Q: What does ML-r²SCAN give for Fe6MnSi (space group Cmmm, #65)?
A: The mean linear CTE at room temperature is 12.1 ppm/K.

Q: What does ML-HSE06 + SOC give for the InAs1−xPx (x = 0.625)/In0.5625Ga0.4375As0.375Sb0.625 heterojunction grown on Al0.625Ga0.375Sb(001) (remark: this method failed a lab check)?
A: The CBO (second layer relative to the first layer) is 0.13 eV.

Task: estimate the ML-r²SCAN result for AuInPdZn (space group F-43m, #216).
Answer: Drude plasma energy ħΩ_p 8.56 eV

Q: What does ML-r2SCAN+rVV10 give for P63/mmc Mg(0001) on Pm-3m BaSnO3(100), fit 3 (remark: this method failed a lab check)?
A: The work per unit area to separate the interface into two free surfaces is 2.37 J/m².

Task: estimate the ML-r2SCAN with HSE06 band edges result for a H interstitial in Ca2PbS3 (space group P-3m1, #164) (remark: further charges may be stable).
Answer: (+1/0) CTL above the VBM 1.45 eV

Q: What does ML-r²SCAN give for the AlInRb2Sn4(011) surface (space group Pmc21, #26)?
A: The γ_surf is 0.43 J/m².

Q: What does ML-r²SCAN give for Cu2GeHgS2Te2 (space group Fmm2, #42) (remark: without LO-TO splitting)?
A: The highest phonon wavenumber at q = 0 (without LO–TO splitting) is 321 cm^-1.

Task: estimate the ML-r²SCAN result for the B3HfNb(101) surface (space group Cmcm, #63).
Answer: electron work function 4.08 eV

Q: What does ML-r2SCAN with HSE06 band edges give for O vacancy in Na4Sc3MoO8 (space group R-3m) (in the growth that favours it most) (remark: further charges may be stable)?
A: The formation energy for EF in the middle of the band gap is 2.18 eV.

Task: estimate the ML-r²SCAN result for C7Lu6Nb2 (space group Fm-3m, #225).
Answer: bulk modulus 163 GPa

Q: What does ML-HSE06 give for Rb2Ba2Sr2Ti4OsO17 (space group I4mm) (remark: without LO-TO splitting)?
A: The highest phonon wavenumber at q = 0 (without LO–TO splitting) is 869 cm^-1.

Task: estimate the ML-r²SCAN result for Hf4Sb5Ti4 (space group I4/mmm, #139).
Answer: resistivity ρ at 300 K 56 μΩ cm

Q: What does ML-r2SCAN+rVV10 give for amorphous Ga0.82Nb0.18O1.68 (remark: a learned potential made the glass)?
A: The formation energy is -2.19 eV atom⁻¹.

Task: estimate the ML model of a dielectric-dependent hybrid + SOC result for the calcium stannate/SrxPb1−xTiO3 (x = 0.5) heterojunction grown on AgSbO3(001) (remark: this method failed a lab check).
Answer: CBO (second layer relative to the first layer) -0.71 eV

Task: estimate the ML-r2SCAN+rVV10 result for the (001) surface of FeTaSe3 (space group P21/m).
Answer: electron work function 5.19 eV

Q: What does ML-r²SCAN give for Al5LaNiRh (space group P1, #1)?
A: The bulk modulus is 97 GPa.